# Machine-learning estimates for materials that may not exist

Calculations on PdNbHf (space group P4/nmm, no. 129) with ML-PBEsol yield a shear modulus of elasticity of 57 GPa. Calculations on YTaN2 (space group R-3m) with ML-r²SCAN yield a shear modulus of elasticity of 158 GPa. With ML-r²SCAN, we obtain for YThSi2 (space group Cmcm) a shear modulus of elasticity of 58 GPa. With ML-r2SCAN+U, we obtain for Tb2HfVO6 (space group R3) a shear modulus of elasticity of 68 GPa. With ML-r²SCAN, we obtain for Ga2Co3Ba (space group P6/mmm, no. 191) a shear modulus of elasticity of 42.0 GPa. With ML-r²SCAN, we obtain for S3Ru2Y (space group P-3m1, no. 164) a shear modulus of elasticity of 56 GPa. With ML-r²SCAN, we obtain for Ag5Au7 (space group Immm) a shear modulus of elasticity of 27.2 GPa. With ML-r²SCAN, we obtain for W2Si (space group P4/mmm, no. 123) a shear modulus of elasticity of 163 GPa. Calculations on FeTa2SrRa3BaO12 (space group P-1, no. 2) with ML-r2SCAN+U yield a shear modulus of elasticity of 62 GPa. Calculations on InHg2LiS4 (space group Pmn21, no. 31) with ML-r²SCAN yield a shear modulus of elasticity of 15.4 GPa. With ML-r2SCAN+U, we obtain for FeTiB2O6 (space group C2/c) a shear modulus of elasticity of 88 GPa. Calculations on In3Lu2Ca4S7 (space group Aea2, no. 41) with ML-r²SCAN yield a shear modulus of elasticity of 34.2 GPa.